Estimates, from a fitted model

# ML-estimated atomic volume [Å³]; ML-estimated microhardness [GPa]; ML-estimated melting point [K]; ML-estimated thermal conductivity [W/(cm K)]; ML-estimated formation enthalpy [eV/atom]
La6B2C3Br3: 22.3 4.64 1613 0.060 -1.13
SiPtRh: 14.01 7.7 1701 0.399 -0.75
K2Ni2Si4H4O13: 11.90 4.65 1213 0.0238 -2.25
Ce4O2Cl5: 23.3 2.77 1417 0.0127 -2.99
Mg4Si6Ru2Rh7Ir10: 13.79 8.8 1731 0.127 -0.59
KAsMo2O9: 14.77 3.84 985 0.0205 -1.90
SrAg2Ge: 22.5 2.19 1147 0.189 -0.35
Ir0.01Os0.99S1.9: 14.77 17.1 1976 0.216 -0.51